Values estimated by a neural network for known or invented materials

Within ML-hybrid DFT (HSE06), ZnGaAsS (space group R3m, #160) is found to have an ε$_{∞}$ of 7.46.
Within ML-DFT (r2SCAN), Ba$_{6}$ZnNi$_{2}$W$_{3}$O$_{18}$ (space group Fm$\bar{3}$m, #225) (remark: without LO-TO splitting) is found to have a top zone-centre optical mode of 828 1/cm.
amorphous Bi$_{54}$Se$_{46}$ (at.%) was studied in ML-DFT (r2SCAN) (remark: a learned potential made the glass), where its static dielectric constant ε$_{0}$ equals 33.6.
The Pd_Na–Na_Pd double antisite in Na$_{2}$Si$_{3}$Pd$_{4}$Se$_{3}$ (space group P$\bar{3}$m1, #164) (charge: 0) was studied in ML-DFT (r2SCAN), where its antisite pair formation energy (nearby sites) equals 1.79 eV.
Within ML-r2SCAN+U, RbCa$_{3}$VAs$_{2}$WO$_{12}$ (space group R$\bar{3}$, #148) is found to have a m$_{h}$* of 8.2 mₑ.
Within ML-DFT (r2SCAN), potassium vanadium sulfide (KVS$_{3}$) (space group P$\bar{1}$, #2) is found to have a m$_{e}$* of 2.9 mₑ.
Interstitial F in UH2Os2I3Br3F (space group C2/m) (in the growth that favours it most) was studied in ML-r2SCAN+rVV10 with HSE06 band edges (remark: further charges may be stable), where its formation energy (E$_{F}$ = E$_{g}$/2) equals 1.35 eV.
The Zr_Sr–Sr_Zr double antisite in strontium zirconium oxide (Sr$_{6}$ZrO$_{8}$) (space group Fm$\bar{3}$m, #225) (charge: 0) was studied in ML-DFT (r2SCAN), where its antisite pair formation energy (nearby sites) equals 2.15 eV.